Neural-network predictions (not first-principles results)

rhombohedral K2Ge(ClO3)6 (space group R-3, no. 148) by ML-DFT-r2SCAN => strongest infrared line's intensity 5152 km/mol
orthorhombic K4F3Cl (space group Cmmm, no. 65) by ML-r2SCAN+rVV10 => electron density of states mass 0.53 m_e
Ca2Pd5Sn4 (space group Fmmm) by ML-DFT-r2SCAN => elastic constant (C12) 56 GPa
Fm-3m ZrO2(111) on I-42d CuBS2(101) by ML-r2SCAN+rVV10 with HSE06 band edges => conduction offset (film less substrate) -0.49 eV
monoclinic CsMnIrH6 (space group P2_1/c, no. 14) by ML-DFT-r2SCAN => vibrational free energy (200 K) 133.5 meV/atom
trigonal Be2ZnO3 (space group P-3m1, no. 164), at 300 K by ML-DFT-r2SCAN => heat capacity weighted anharmonic linewidth percent of frequency 1.72
cubic CuInSb (space group F-43m, no. 216) by ML-DFT-r2SCAN => states at Fermi level with spin-orbit coupling 0.402 per eV per atom
tetragonal Sc2CaMn (space group P4/mmm, no. 123) by ML-DFT-r2SCAN => reflectance (633 nm) 56.6 %
La4NpBiTe2 (space group P2/m) by ML-r2SCAN+rVV10 => resistivity times mean free path along best axis 29.0 ×10⁻¹⁶ Ω m²
tetragonal Zr4PdZn3 (space group P4/mmm, no. 123) by ML-DFT-r2SCAN => bulk over shear modulus 3.26
hexagonal ZrPd3Ag4 (space group P6_3/m, no. 176) by ML-DFT-r2SCAN => rms Fermi velocity 4.98 ×10⁵ m/s
orthorhombic MgZr3Pd (space group Pmmm, no. 47) by ML-DFT-r2SCAN => least unscreened plasma energy over polarisations 2.76 eV
triclinic Rb2BaMo2O8 (space group P-1, no. 2) by ML-r2SCAN + spin-orbit coupling => conduction spin splitting coefficient α 0.0000 eV Å
monoclinic Nd11Y5O24 (space group C2, no. 5) by ML-DFT-r2SCAN => isochoric specific heat at 298 K 0.353 J/(g K)
IrSn2/O-terminated diamond(110) by ML-r2SCAN with HSE06 band edges (remark: this method failed a lab check) => hole barrier 1.66 eV
cubic NbNi2Ir (space group Fm-3m, no. 225) by ML-DFT-r2SCAN => colour CIELAB (L*) 81.4
monoclinic Zr2Cr3Co5Tc2Pt2 (space group C2/m, no. 12) by ML-DFT-r2SCAN => rms Fermi velocity 1.89 ×10⁵ m/s
orthorhombic MoNi2Cu (space group Pmmm, no. 47) by ML-DFT-r2SCAN => lead of parallel spins over the best other order 1 meV per magnetic atom
tetragonal Fe4NiCu (space group P4/mcc, no. 124) by ML-DFT-r2SCAN => unscreened plasma energy of free electrons 6.16 eV
H24C28NO2F17 (space group C2/m) by ML-r2SCAN+rVV10 shifted to the HSE06 gap => Abbe number 33.0
orthorhombic La2AuGe3 (space group Fmmm, no. 69) by ML-DFT-r2SCAN => reflectance (633 nm) 51.5 %
orthorhombic Ba4Cr3O7(BO3) (space group Amm2, no. 38), at 300 K by ML-r2SCAN+U => median speed (heat carriers) 2.75 km/s
tetragonal CaMgSi2As4 (space group I-4, no. 82) by ML-DFT-r2SCAN => hole polaron binding 14.9 meV
orthorhombic SrGeOSe (space group Pbcm, no. 57) by ML-r2SCAN + spin-orbit coupling => conduction spin splitting coefficient α 0.0000 eV Å
amorphous Zn0.71Ta0.15In0.14Ox by ML-r2SCAN+rVV10 (remark: a learned potential made the glass) => mean coordination of the cations 4.66
tetragonal Y4BiTe3 (space group I4/mmm, no. 139) by ML-r2SCAN+rVV10 => states at Fermi level 0.488 per eV per atom
orthorhombic Mg3Sc5Ti6Co2Ir3 (space group Pmn2_1, no. 31) by ML-DFT-r2SCAN => predicted band gap with spin-orbit coupling 0.00 eV
Sr4Bi6O19 (space group P1) by ML-DFT-r2SCAN => largest clamped film e31f 0.77 C/m²
LaMg5 (space group P6/mmm) by ML-DFT-r2SCAN => bulk over shear modulus 1.44
Ba3CaMg2Te2O12 (space group R3m) by ML-DFT-r2SCAN => largest harvesting figure 0.29 GPa
AgZn2InS4 (space group I-42m) by ML-r2SCAN+rVV10 shifted to the HSE06 gap => refractive index at 589 nm 2.57
monoclinic La6AsP2S3 (space group C2/m, no. 12) by ML-DFT-r2SCAN => reflectance (550 nm) 21.9 %